LiCaPbO3(OH) in P2_1, Va_H by ML-HSE06 hybrid DFT (remark: further charges may be stable) → E(0/−) - E_VBM 1.38 eV
Mg6Bi3As in R-3, Mg_As by ML-DD-RSH-CAM (remark: further charges may be stable) → E(0/−) - E_VBM 0.73 eV
BaSn2P2 in P4_2mc, Va_P by ML-DD-RSH-CAM (remark: further charges may be stable) → E(0/−) - E_VBM 0.71 eV
Mg2Sn2AsP3 in C2, C_As by ML-r2SCAN with HSE06 band edges (remark: further charges may be stable) → E(0/−) - E_VBM 0.25 eV
SrB6O4(PO4)4 in P-1, Sr on B's site by ML-r2SCAN with HSE06 band edges (remark: further charges may be stable) → E(0/−) - E_VBM 2.30 eV
Y3SbO6 in R-3, O_i by ML-r2SCAN with HSE06 band edges (remark: further charges may be stable) → E(0/−) - E_VBM 0.76 eV
SrCu2GeS4 in P3_221, Au_Ge by ML-HSE06 hybrid DFT (remark: further charges may be stable) → E(0/−) - E_VBM 0.69 eV
Y2TiO5 in Pnma, Ni_Ti by ML-HSE06 hybrid DFT (remark: further charges may be stable) → E(0/−) - E_VBM 1.24 eV
BaHfWO6 in Pc, K_Ba by ML-r2SCAN with HSE06 band edges (remark: further charges may be stable) → E(0/−) - E_VBM 1.03 eV
Ca3ZrSi2O9 in P2_1/c, Te_O by ML-r2SCAN with HSE06 band edges (remark: further charges may be stable) → E(0/−) - E_VBM 5.10 eV
MgSe in Fm-3m, Fe_Mg by ML-r2SCAN with HSE06 band edges (remark: further charges may be stable) → E(0/−) - E_VBM 2.56 eV
Sb2S3 in R-3m, As_S by ML-HSE06 hybrid DFT (remark: further charges may be stable) → E(0/−) - E_VBM 0.01 eV
Sr2ZnS3 in Pnma, N_S by ML-HSE06 hybrid DFT (remark: further charges may be stable) → E(0/−) - E_VBM 1.23 eV
Al2O3 in C2/m, Be on Al's site by ML-PBE0 (remark: further charges may be stable) → E(0/−) - E_VBM 1.65 eV
BaMg2As2 in P-3m1, K_Ba by ML-HSE06 hybrid DFT (remark: further charges may be stable) → E(0/−) - E_VBM 0.01 eV
Y2Ge2O7 in Fd-3m, N_O by ML-HSE06 hybrid DFT (remark: further charges may be stable) → E(0/−) - E_VBM 2.28 eV